# Predictions of a model fitted to DFT for possibly hypothetical materials (not first-principles results)

We ran ML-DFT-r2SCAN on cubic TaCo₂ in #227 and found that its spin polarization P at the Fermi energy is 19 %.
When monoclinic CuAl₅Te₈ in #5 is calculated with ML-r²SCAN with spin–orbit coupling, the valence-band spin splitting is 0.01 meV.